Formula & Symmetry & Method & Spin-splitting coefficient α for conduction electrons [eV Å] \\
\hline
Sn2Bi2Te5 & P-3m1 & ML-r2SCAN+SOC & 0.0000 \\
Ge2H3CPO3Cl2 & P-1 & ML-r2SCAN+SOC & 0.0000 \\
AgCa2Cl5 & C2/c & ML-r2SCAN+SOC & 0.0000 \\
monoclinic Rb$_{3}$SbBr$_{2}$Cl$_{6}$ & C2/m, no. 12 & ML-r2SCAN+SOC & 0.0000 \\
hexagonal Rb$_{9}$Si$_{2}$BAs$_{4}$ & P6$_{3}$/mmc, no. 194 & ML-r2SCAN+SOC & 0.0000 \\
K4PaNb3O12 & Im-3m & ML-r2SCAN+SOC & 0.0000 \\
C12H12ClNO3 & P-1 & ML-r2SCAN+SOC & 0.0000 \\
hexagonal Na$_{6}$InBF$_{12}$ & P6$_{3}$/m, no. 176 & ML-r2SCAN+SOC & 0.0000 \\
monoclinic SrMgTe$_{2}$ & C2/m, no. 12 & ML-r2SCAN+SOC & 0.0000 \\
rhombohedral AgH$_{3}$F$_{4}$ & R$\bar{3}$c, no. 167 & ML-r2SCAN+SOC & 0.0000 \\
trigonal KInH$_{10}$C$_{13}$O$_{9}$ & P3$_{1}$21, no. 152 & ML-r2SCAN+SOC & 0.0580 \\
monoclinic Sr$_{7}$Tl$_{4}$S$_{13}$ & C2/c, no. 15 & ML-r2SCAN+SOC & 0.0000 \\
monoclinic Pb$_{4}$O(SmO$_{3}$)(AsO$_{4}$) & P2$_{1}$/c, no. 14 & ML-r2SCAN+SOC & 0.0000 \\
tetragonal SmCdSbO & P4$_{3}$2$_{1}$2, no. 96 & ML-r2SCAN+SOC & 0.1739 \\
orthorhombic RbZnAlF$_{6}$ & Imma, no. 74 & ML-r2SCAN+SOC & 0.0000 \\
Na3Sc3ZrSe8 & R-3m & ML-r2SCAN+SOC & 0.0000 \\